delafossite PtCoO2(01-12)/orthorhombic Te2SO7(110) contact by ML-r2SCAN+rVV10 with HSE06 band edges (remark: this method failed a lab check) → φ_Bn 2.20 eV
I4/mcm Mo5Si3(100) on Pnma SrZnO2(100), fit 4 by ML-r2SCAN+rVV10 with HSE06 band edges (remark: this method failed a lab check) → φ_Bn 1.19 eV
cubic Sc3InN(100)/tetragonal InGaSb2(001) [zincblende (100)] contact by ML-r2SCAN+rVV10 with HSE06 band edges (remark: this method failed a lab check) → φ_Bn 0.03 eV
tetragonal TaMoN(001)/monoclinic BiSe2(100) contact by ML-r2SCAN+rVV10 with HSE06 band edges (remark: this method failed a lab check) → φ_Bn 0.37 eV
P63/mmc Mo2GaC(0001) on Ia-3 In2O3(110), fit 2 by ML-r2SCAN+rVV10 with HSE06 band edges (remark: this method failed a lab check) → φ_Bn -0.40 eV
δ-NbN(100)/hexagonal InN(10-10) contact by ML-r2SCAN+rVV10 with HSE06 band edges (remark: this method failed a lab check) → φ_Bn -0.72 eV
orthorhombic LaRh(111)/monoclinic HfZrO4(001) [ferroelectric hafnia (100)] contact by ML-r2SCAN+rVV10 with HSE06 band edges (remark: this method failed a lab check) → φ_Bn 1.29 eV
R-3m Ti8C5(01-12) on Fd-3m La2Hf2O7(110) by ML-r2SCAN+rVV10 with HSE06 band edges (remark: this method failed a lab check) → φ_Bn 1.77 eV